Approximate values: calculated results with some random noise added.

The metastable (2-/3-) thermodynamic transition level below the conduction band edge for the Ge-Ge pair (Ge_La–Ge_La) in A-type lanthana, according to approximate HSE, is about -0.6 eV.
Evaluating the metastable (1-/2-) thermodynamic transition level below the conduction band edge for the Ca-H pair (Ca_Al–Hᵢ) in α-aluminum oxide (R-3c) with approximate HSE gives 2.9 eV.
According to approximate HSE, the metastable (1+/0) thermodynamic transition level below the conduction band edge for the P-F pair (P_N–Fᵢ) in wurtzite gallium nitride equals 1.83 eV.
In the case of the N-vacancy pair (N_O–Va_La) in A-type lanthana, the metastable (2-/3-) thermodynamic transition level below the conduction band edge from approximate HSE is about 2.48 eV.
Note that the approximate HSE metastable (2+/1+) thermodynamic transition level below the conduction band edge for the F-Si pair (F_N–Si_Ga) in α-gallium nitride is about 1.06 eV.
This section concerns interstitial H next to interstitial H in wurtzite BeO (P63mc), whose metastable (2+/1+) thermodynamic transition level below the conduction band edge in approximate HSE is 4.27 eV.
What does approximate HSE give for the metastable (1-/2-) thermodynamic transition level below the conduction band edge of O at an interstitial site in 4H-silicon carbide (P6₃mc)? 1.64 eV.
For the Ge-La pair (Ge_Al–La_Al) in alpha-aluminum oxide (R-3c), the approximate HSE metastable (1+/0) thermodynamic transition level below the conduction band edge is about 1.6 eV.
The approximate HSE number for the metastable (2+/1+) thermodynamic transition level below the conduction band edge of N on O's site next to S on O's site in monoclinic HfO2 (P21/c) (remark: a level of N_O–S_O may be missing) is about 4.04 eV.
Our approximate HSE estimate of the metastable (1+/0) thermodynamic transition level below the conduction band edge for the Cl-Y pair (Cl_O–Y_Al) in corundum (aluminum oxide) is 0.51 eV.
The approximate HSE number for the metastable (4+/3+) thermodynamic transition level below the conduction band edge of the C-N pair (C_O–N_O) in bixbyite indium(III) oxide (Ia-3) is 1.59 eV.
